Estimated by a model fitted to DFT

Compound & Space group & Case & Theory & Remark & Result \\
\hline
orthorhombic disilicon dinitride oxide & Cmc2$_{1}$ & interstitial Ti (Ti$_{\mathrm{i}}$) diffusion, q=0 & ML-predicted r²SCAN & - & migration barrier 0.84 eV \\
diamond cubic silicon & - & Ga–N defect pair (Ga$_{\mathrm{Si}}$–N$_{\mathrm{i}}$) & ML-HSE06 & - & binding energy (Ga$_{\mathrm{Si}}$′ + N$_{\mathrm{i}}^{•}$ → (Ga$_{\mathrm{Si}}$-N$_{\mathrm{i}}$)$^{×}$, positive means attraction) 0.93 eV \\
monoclinic HfO2 & P21/c & interstitial Cu next to interstitial Na & ML-predicted HSE06 & shallow levels aren't counted & acceptor ionization energy (0/-) 5.66 eV \\
InGaZnO4 & P2/m & Nb on Zn's site next to interstitial O, an ordered alloy & surrogate HSE06 & - & binding energy (Nb$_{\mathrm{Zn}}^{••}$ + O$_{\mathrm{i}}$′′ → (Nb$_{\mathrm{Zn}}$-O$_{\mathrm{i}}$)$^{×}$, positive means attraction) 2.37 eV \\
fcc platinum & Fm$\bar{3}$m & diffusion of Pt-site La via Pt vacancies & estimated r²SCAN & - & migration barrier 2.05 eV \\
ZB indium phosphide & - & Ca–Cd defect pair (Ca$_{\mathrm{In}}$–Cd$_{\mathrm{In}}$) & estimated HSE06 & - & binding energy (Ca$_{\mathrm{In}}$′ + Cd$_{\mathrm{In}}$′ + 2 h⁺ → (Ca$_{\mathrm{In}}$-Cd$_{\mathrm{In}}$)$^{×}$, positive means attraction) 0.1 eV \\
zinc-blende SiGe & F-43m & B on Si's site next to interstitial Cr, an ordered alloy & surrogate HSE06 & - & binding energy (neutral defects, positive means attraction) 1.39 eV \\
SiC & F-43m & Mn migration by the interstitial mechanism, 3C, charge +3 & ML-estimated r²SCAN & - & migration barrier 3.23 eV \\
diamond (carbon) & - & Hf–Co defect pair (Hf$_{\mathrm{C}}$–Co$_{\mathrm{i}}$) & ML-estimated HSE06 & - & binding energy (Hf$_{\mathrm{C}}^{×}$ + Co$_{\mathrm{i}}^{•}$ → (Hf$_{\mathrm{C}}$-Co$_{\mathrm{i}}$)$^{•}$, positive means attraction) 0.46 eV \\
β-gallium oxide & C2/m & diffusion of Ga-site Sr via Ga vacancies, q=-4 & ML-estimated r²SCAN & - & migration barrier 2.37 eV \\
ZB gallium arsenide & - & Mo–Y defect pair (Mo$_{\mathrm{Ga}}$–Y$_{\mathrm{Ga}}$) & estimated HSE06 & shallow levels aren't counted & (2+/+) CTL above the VBM 0.21 eV \\
alpha-alumina & R$\bar{3}$c & Cu–H defect pair (Cu$_{\mathrm{i}}$–H$_{\mathrm{i}}$) & ML-predicted HSE06 & shallow levels aren't counted & (3+/2+) CTL above the VBM 2.17 eV \\
rutile TiO2 & P42/mnm & K on Ti's site next to Y on Ti's site & ML-estimated HSE06 & shallow levels aren't counted & (2-/4-) CTL above the VBM 1.3 eV \\
GaP & F-43m & Na migration by the interstitial mechanism, zinc-blende, charge +1 & ML-estimated HSE06 & - & migration barrier 1.07 eV \\
zinc-blende ZnTe & F$\bar{4}$3m & interstitial Ru (Ru$_{\mathrm{i}}$) diffusion, q=+2 & ML-HSE06 & - & migration barrier 1.04 eV \\
MgO & Fm-3m & Hf on Mg's site next to a vacancy of Mg & surrogate HSE06 & shallow levels aren't counted & (-/2-) CTL above the VBM 6.52 eV \\
In2O3 & Ia-3 & Pt migration by the interstitial mechanism, bixbyite, charge +4 & ML-r²SCAN & - & migration barrier 1.85 eV \\
HZO & Pc & Be–N defect pair (Be$_{\mathrm{Hf}}$–N$_{\mathrm{O}}$), compositionally ordered alloy & ML-estimated HSE06 & - & binding energy (Be$_{\mathrm{Hf}}$′′ + N$_{\mathrm{O}}^{•}$ → (Be$_{\mathrm{Hf}}$-N$_{\mathrm{O}}$)′, positive means attraction) 1.23 eV \\
w-aluminum nitride & - & Ag–vacancy defect pair (Ag$_{\mathrm{Al}}$–V$_{\mathrm{N}}$) & ML-predicted HSE06 & - & binding energy (Ag$_{\mathrm{Al}}^{×}$ + V$_{\mathrm{N}}^{•}$ → (Ag$_{\mathrm{Al}}$-V$_{\mathrm{N}}$)$^{•}$, positive means attraction) 3.22 eV \\
tetragonal strontium titanate & I4/mcm & vacancy–Li defect pair (V$_{\mathrm{Ti}}$–Li$_{\mathrm{i}}$) & ML-predicted HSE06 & - & binding energy (Fermi level at the conduction band minimum, positive means attraction) 1.2 eV \\
GeO2 & P3121 & I migration by the vacancy mechanism, α-quartz, on O's site, paired with a vacancy of O, charge -1 & ML-estimated HSE06 & - & migration barrier 4.01 eV \\
wurtzite BeO & P63mc & La on Be's site next to P on Be's site & estimated HSE06 & shallow levels aren't counted & (2+/0) CTL above the VBM 5.76 eV \\
zinc-blende boron arsenide & F$\bar{4}$3m & diffusion of B-site Na via B vacancies, q=-1 & ML-HSE06 & - & migration barrier 3.76 eV \\
wurtzite GaN & P63mc & Hf on Ga's site next to a vacancy of Ga & estimated HSE06 & - & binding energy (Hf$_{\mathrm{Ga}}^{•}$ + V$_{\mathrm{Ga}}$′ → (Hf$_{\mathrm{Ga}}$-V$_{\mathrm{Ga}}$)$^{×}$, positive means attraction) 1.04 eV \\